Surrogate-model predictions

With ML-estimated r²SCAN+rVV10, we obtain for La (111)/Ru-terminated caesium chloride-type RuSi (111) (remark: this method has passed no lab check, and failed one on pairs that react) a reversible work per unit area to separate the interface into two free surfaces of 3.6 J m-2. With ML-estimated r²SCAN+rVV10, we obtain for Al3Sc (111)/orthorhombic perovskite-type CaSnO3 (001) (remark: this method failed a lab check: a work of adhesion's change between two substrates) a reversible work per unit area to separate the interface into two free surfaces of 2.6 J m-2.